Surrogate-model predictions

diiron boride (001) (I4/mcm) on a dicobalt boride (211) (I4/mcm) substrate / ML-estimated r2SCAN+rVV10 / work of separation: 4.71 J/m²
P6/mmm YCu5(0001) on Cmcm CaTi2O4(001) / ML-estimated r2SCAN+rVV10 / work of separation: 2.04 J/m²
P63/mmc NbSe2(0001) on I-4 Ni3P(110) / ML-estimated r2SCAN+rVV10 / work of separation: 1.38 J/m²
antimony(0001) (R-3m) on a praseodymium(III) oxide (0001) (P-3m1) substrate / ML-estimated r2SCAN+rVV10 (remark: this method failed a lab check: work of separation) / work of separation: 0.49 J/m²